These calculated values have been blurred a little, so none is exact.

The approximate HSE result for the migration barrier (within the (0 0 1) plane) of vacancy-mediated Sn diffusion on the Si sublattice in silicon carbide (SiC) (P63mc, 4H, net charge 0, unpaired electrons: 2) is about 5.9 eV.
This section concerns N on O's site next to Sr on La's site in hexagonal La2O3 (P-3m1) (remark: N_O–Sr_La(+6) may not be converged; the host may rearrange around N_O(+7); N_O(+7) may not be converged; the host may rearrange around Sr_La(+1)), whose binding energy (positive if they attract) (Fermi level at the host's own trapped hole's level) in approximate HSE is about 0.8 eV.
If approximate r²SCAN is used for vacancy-mediated P diffusion on the Te sublattice in cadmium telluride (CdTe) (singly positive), the resulting migration barrier (in all three dimensions) is about 2.44 eV.
Question: For the v_Si–In_Si pair in silicon (Si), what is the lowest energy found relative to the nearest pair (charge -1, 5.45 Å apart) in approximate r²SCAN? Answer: 2.0 eV.
Using approximate r²SCAN, we find that the upper bound on the migration barrier (in all three dimensions) for B_i migration in HZO (HfZrO4) (Pc, ordered ferroelectric, triply positive) is about 2.66 eV.
[approximate r²SCAN+rVV10] The work of separation for TaO2(100)/MoO3(100) (remark: this method failed a lab check: work of separation) is 2.1 J/m².
If you need the lowest energy found relative to the nearest pair (charge 0, 3.91 Å apart) for the N_O–F_O pair in hafnium oxide (HfO2) (Pca21), approximate r²SCAN gives -0.1 eV.
Property: migration barrier (in all three dimensions); system: F_i migration in cadmium telluride (CdTe) (singly negative); approximate r²SCAN value: 1.4 eV.
Result for Sb_i migration in zirconium silicate (ZrSiO4) (I41/amd, zircon-type, triply positive), approximate r²SCAN level, migration barrier (along [0 0 1]): 1.8 eV.
At the approximate PBE0 level, the transition level above valence band (-2/-3) for the v_Sn–Nb_Sn pair in rutile tin dioxide (P42/mnm) (remark: Nb_Sn–v_Sn can rearrange into a lower defect) is about 2.54 eV.
The approximate r²SCAN value of the segregation energy (from the interior of Si) for lead occupying Ge or Si lattice sites at the interface of Si0.75Ge0.25 on (110)-oriented silicon (0.6×10¹⁴ per cm²) (remark: the alloy is an ordered stand-in) is -0.01 eV.
For a film of Gd3NbO7(100) on cubic CdS(110) (remark: 4f levels left out), we find the approximate r²SCAN+rVV10 with HSE06 band edges valence offset (film less substrate) to be -3.6 eV.
Modelling a film of orthorhombic BaTiO3(010) on PbF2(110) with approximate r²SCAN+rVV10 with HSE06 band edges, one finds that the valence offset (film less substrate) is 1.95 eV.
Note that the approximate HSE binding energy (positive if they attract) (between neutral defects) for the H_i–v_O pair in cubic yttrium oxide (remark: the atom fills the vacancy) is 3.2 eV.
